A fitted model's guesses.

Compound, Functional, φBn [eV]
wolframite-structured ZnWO4(010) covered by Pd(111), ML-r²SCAN+rVV10 with HSE06 band edges, 1.12
ZrO2(110) (polar orthorhombic hafnia type) covered by Al3Sc(111), ML-r²SCAN+rVV10 with HSE06 band edges, 1.42
thortveitite-structured Y2Si2O7(111) covered by CuPd(110), ML-r²SCAN+rVV10 with HSE06 band edges, 2.90
Sb(0001) on CaZrO3(001) (orthorhombic perovskite structure), ML-r²SCAN+rVV10 with HSE06 band edges, 2.62
A-type sesquioxide-structured La2O3(0001) covered by Re(0001), ML-r²SCAN+rVV10 with HSE06 band edges, 1.87
ZrO2(101) (tetragonal zirconia type) covered by CuZn(110), ML-r²SCAN+rVV10 with HSE06 band edges, 1.60
C(110) (diamond type) covered by Pt(001), ML-r²SCAN+rVV10 with HSE06 band edges, 3.99
orthorhombic perovskite-structured NaTaO3(010) covered by RuAl(110), ML-r²SCAN+rVV10 with HSE06 band edges, 0.36
Sr-terminated orthorhombic perovskite-structured SrHfO3(010) covered by Sb(0001), ML-r²SCAN+rVV10 with HSE06 band edges, 3.81
rock salt-structured BaO(001) covered by Bi(0001), ML-r²SCAN+rVV10 with HSE06 band edges, 1.91
antifluorite-structured Li2O(110) covered by Rh(001), ML-r²SCAN+rVV10 with HSE06 band edges, 3.74
SiO2(101) (α-cristobalite type) covered by CuZn(110), ML-r²SCAN+rVV10 with HSE06 band edges, 3.99
GeO2(100) (rutile type) covered by NiAl(110), ML-r²SCAN+rVV10 with HSE06 band edges, 0.01
orthorhombic perovskite-structured LaScO3(001) covered by Cu(001), ML-r²SCAN+rVV10 with HSE06 band edges, 2.35
wolframite-structured InTaO4(010) covered by Ni(001), ML-r²SCAN+rVV10 with HSE06 band edges, 1.78
Ag(111) on LiGaO2(100) (β-NaFeO2 structure), ML-r²SCAN+rVV10 with HSE06 band edges, 2.13
C(111) (diamond type) covered by Mo(110), ML-r²SCAN+rVV10 with HSE06 band edges, 4.06
In(101) on SrO(001) (rock salt structure), ML-r²SCAN+rVV10 with HSE06 band edges, 1.78
zircon-structured YVO4(100) covered by Cr(110), ML-r²SCAN+rVV10 with HSE06 band edges, 0.38
ZrO2(001) (tetragonal zirconia type) covered by Be(0001), ML-r²SCAN+rVV10 with HSE06 band edges, 1.12
orthorhombic perovskite-structured SrHfO3(001) covered by Sc(0001), ML-r²SCAN+rVV10 with HSE06 band edges, 0.83
rutile-structured SnO2(110) covered by CoAl(110), ML-r²SCAN+rVV10 with HSE06 band edges, -0.31
Hf-terminated orthorhombic perovskite-structured SrHfO3(010) covered by TiN(001), ML-r²SCAN+rVV10 with HSE06 band edges, 1.50
rutile-structured SnO2(101) covered by Re(0001), ML-r²SCAN+rVV10 with HSE06 band edges, -0.03
Si3N4(0001) (α-silicon nitride type) covered by Cr(110), ML-r²SCAN+rVV10 with HSE06 band edges, 3.67
lithium niobate-structured LiNbO3(11−20) covered by Cd(0001), ML-r²SCAN+rVV10 with HSE06 band edges, 0.53
rutile-structured SnO2(100) covered by V(110), ML-r²SCAN+rVV10 with HSE06 band edges, -0.48
Si3N4(0001) (α-silicon nitride type) covered by Pt3Sn(111), ML-r²SCAN+rVV10 with HSE06 band edges, 4.48
fluorite-structured CaF2(110) covered by Ru(0001), ML-r²SCAN+rVV10 with HSE06 band edges, 4.32
delafossite-structured CuAlO2(01−12) covered by Pt(001), ML-r²SCAN+rVV10 with HSE06 band edges, 2.23
orthorhombic perovskite-structured NaTaO3(010) covered by Pt3Sn(111), ML-r²SCAN+rVV10 with HSE06 band edges, 0.94
zabuyelite-structured Li2CO3(001) covered by NiAl(110), ML-r²SCAN+rVV10 with HSE06 band edges, 3.92